Estimates, from a fitted model

compound | ML-estimated band gap [eV]
NbBr4F (P-1) 2.1
Cs2K2B10S0.15O16.85 5.8
Rb3Tb2NdO6 4.7
GeSb (germanium antimonide) 0.63
Cs0.75K2.25Sb2Cl9 3.0
InO 1.7
FeC3NTeSBr5 2.4
Pb2O0.9S0.1 0.9
AsSeBr 2.0
Te0.94P0.06 0.47
Y4NiBr2O12 3.0
Ga0.1In0.9Sb 0.24
KPrSi2Se4S2 2.6
Lu0.36Yb0.64VO4 3.7
RbIn6HSe10 1.9
MnSiS3 2.9
K2CdSiO4 4.3
SrTi6O13 3.1
C3N 2.8
Mg3Ti2Sr3O12 3.3
Sn0.79Ca0.21Se 0.76
Li0.75Rb0.25Cl 8.4
BeSnN2 2.6
Ba2Ca2Sb2O 1.0